Estimated by a model fitted to DFT

formula & method & remark & ideal work of separation [J/m^2] \\
\hline
orthorhombic RuGa2 (111) on a β-Ba2TiO4 (001) substrate & ML-estimated r2SCAN+rVV10 & - & 1.1 \\
monoclinic Ni3Sn4 (100) on a cubic Ge (100) substrate & ML-estimated r2SCAN+rVV10 & this method failed a lab check: work of separation & 2.4 \\